Surrogate-model predictions

Pmmn Ag3Sn(021) on I4/m Nb5Te4(110) by ML-predicted r²SCAN+rVV10 => work of separation (WoS) 0.9 J/m²
P-3m1 Ni2In3(10-10) on Im-3m K(100) by ML-predicted r²SCAN+rVV10 => work of separation (WoS) 1.1 J/m²
bcc W (111) covered by hexagonal Cr2AlC (0001) by ML-predicted r²SCAN+rVV10 => work of separation (WoS) 4.9 J/m²
cubic BeS (110) covered by C15 NdMg2 (110) by ML-predicted r²SCAN+rVV10 (remark: this method failed a lab check: work of separation) => work of separation (WoS) 1.1 J/m²
R-3m Sr2NBr(0001) on Cmcm BaPdS2(010) by ML-predicted r²SCAN+rVV10 => work of separation (WoS) 0.3 J/m²
tetragonal CuMnAs (100) covered by cubic HfRu (110) by ML-predicted r²SCAN+rVV10 => work of separation (WoS) 3.3 J/m²
orthorhombic CsS (010) covered by rhombohedral Bi4Te3 (10-14) by ML-predicted r²SCAN+rVV10 => work of separation (WoS) 0.4 J/m²
Pt (111) on a MoO2 (100) substrate by ML-predicted r²SCAN+rVV10 (remark: this method has passed no lab check, and failed one on pairs that react) => interfacial cleavage energy 1.6 J/m²
fcc Co (110) covered by 1T-PtTe2 (0001) by ML-predicted r²SCAN+rVV10 => work of separation (WoS) 2 J/m²
fcc Al (111) covered by L12 Ni3Si (100) by ML-predicted r²SCAN+rVV10 => work of separation (WoS) 5 J/m²
tetragonal LaOCl (001) covered by cubic GaAs (100) by ML-predicted r²SCAN+rVV10 => work of separation (WoS) 0.5 J/m²
Ce (111) on a VB (111) substrate by ML-predicted r²SCAN+rVV10 (remark: this method has passed no lab check, and failed one on pairs that react) => interfacial cleavage energy 3.3 J/m²
monoclinic Gd3BiO3 (001) covered by WC-type ZrTe (11-20) by ML-predicted r²SCAN+rVV10 (remark: this method failed a lab check: work of separation) => work of separation (WoS) 1.5 J/m²
TiAl (101) on a V-terminated V3Si (001) substrate by ML-predicted r²SCAN+rVV10 (remark: this method has passed no lab check, and failed one on pairs that react) => interfacial cleavage energy 3.8 J/m²
P4/mmm CuAu(101) on P6/mmm MgB2(10-11) by ML-predicted r²SCAN+rVV10 => work of separation (WoS) 2.4 J/m²
hexagonal ZrNi3 (10-10) covered by tetragonal CuAu (110) by ML-predicted r²SCAN+rVV10 => work of separation (WoS) 3.5 J/m²